ML estimates for possibly hypothetical materials (not calculations).

ML-r2SCAN+rVV10 with HSE06 band edges predicts that a Co(0001) contact to single-layer α-In2Se3 (tetrahedral In down) (remark: this method failed a lab check) has a Φ_Bn of 0.14 eV. ML-r2SCAN+rVV10 with HSE06 band edges gives a CoSi2(110) contact to single-layer phosphorene (remark: this method failed a lab check) a Φ_Bn of 0.58 eV.